These calculated values have been blurred a little, so none is exact.

The binding energy (positive if they attract) (between neutral defects) for a Mn-on-Ga substitution next to a P-on-N substitution in GaN, according to approximate HSE06 hybrid DFT, is 0.6 eV.
The approximate HSE06 hybrid DFT binding energy (positive if they attract) (between neutral defects) for F on O's site next to F on O's site in cubic Sc2O3 (Ia-3) is about 0.5 eV.
Using approximate HSE06 hybrid DFT, we find that the binding energy (positive if they attract) (between neutral defects) for a substitutional P atom next to a substitutional Si atom in Ge is 0.03 eV.
Approximate HSE06 hybrid DFT puts the binding energy (positive if they attract) (between neutral defects) for a Sn-on-Ga substitution next to a Sn-on-Ga substitution in GaN at about -0.46 eV.
The binding energy (positive if they attract) (between neutral defects) for a Zr-on-In substitution next to an In vacancy defect in bixbyite In2O3, according to approximate HSE06 hybrid DFT, is about 1.46 eV.
Checked the approximate HSE06 hybrid DFT binding energy (positive if they attract) (between neutral defects) for a B-on-Si substitution next to an O vacancy defect in HfSiO4 (I4_1/amd, #141) and got about 3.73 eV.
With approximate HSE06 hybrid DFT, the binding energy (positive if they attract) (between neutral defects) for a La-on-Sr substitution next to an interstitial H atom in tetragonal SrTiO3 (I4/mcm, #140) (remark: sensitive to the host's soft mode; the perfect host can distort, which the reference lacks) is -0.40 eV.
